Surrogate-model predictions (not first-principles results):

## Sn4ZnNi [I4/mcm]
ML-DFT (r2SCAN) results
permittivity at 633 nm (ε2): 33.5

## V7Si2Ni3 [P4/m]
ML-DFT (r2SCAN) results
vibrational free energy (600 K): -91 meV/atom

## MgBiLaGeO6 [P2_1]
ML-hybrid DFT (HSE06) results
magnetic moment: 0.000 μB per atom

## Al5TaTi4 [P4/mmm]
ML-DFT (r2SCAN) results
resistivity times mean free path along worst axis: 20.2 ×10⁻¹⁶ Ω m²

## C16H24Br4N2Si [P1]
ML-r²SCAN+rVV10 shifted to the HSE06 gap results
birefringence at 589 nm: 0.160

## Mn3U2Ge4 [P2_1/c]
ML-DFT (r2SCAN) results
spin polarisation of current: -16 %

## La6AlCrAsPt3Se7 [C2/m]
ML-r²SCAN+rVV10 results
mean sound speed: 2.33 km/s

## MgAl2O4(110) [Fd-3m] on La4Ti3O12(10-14) [R-3]
ML-r²SCAN+rVV10 results
interface dipole: 1.00 eV